Predictions of a model fitted to DFT for real and hypothetical materials:

Pm-3m TmMg(100) on Cmcm BaZnOS(010) by ML-r2SCAN+rVV10 with HSE06 band edges (remark: this method failed a lab check; 4f levels left out) => electron barrier height 0.31 eV
Heusler Co$_{2}$FeSi(110) deposited on monoclinic Ga$_{2}$Se$_{3}$(010) by ML-r2SCAN+rVV10 with HSE06 band edges (remark: this method failed a lab check) => electron barrier height 0.76 eV
hexagonal Zn(0001) deposited on cubic BaSnO$_{3}$(100) by ML-r2SCAN+rVV10 with HSE06 band edges (remark: this method failed a lab check) => electron barrier height -0.24 eV
orthorhombic NiSi(111) deposited on perovskite PrScO$_{3}$(101), lattice match 3 by ML-r2SCAN+rVV10 with HSE06 band edges (remark: this method failed a lab check; 4f levels left out) => electron barrier height 2.48 eV
fcc Th(110) deposited on anti-bixbyite Mg$_{3}$P$_{2}$(110) by ML-r2SCAN+rVV10 with HSE06 band edges (remark: this method failed a lab check) => electron barrier height 0.21 eV
cubic LuMg(110) deposited on perovskite LaLuO$_{3}$(100) by ML-r2SCAN+rVV10 with HSE06 band edges (remark: this method failed a lab check) => electron barrier height 1.94 eV
tetragonal TiAlN$_{2}$(001) [rock salt (100)] deposited on L-Mg$_{2}$NF(001) by ML-r2SCAN+rVV10 with HSE06 band edges (remark: this method failed a lab check) => electron barrier height 0.30 eV
tetragonal TiAl(101) deposited on AlScP$_{2}$(100) (P$\bar{4}$m2) [zincblende (110)] by ML-r2SCAN+rVV10 with HSE06 band edges (remark: this method failed a lab check) => electron barrier height 0.45 eV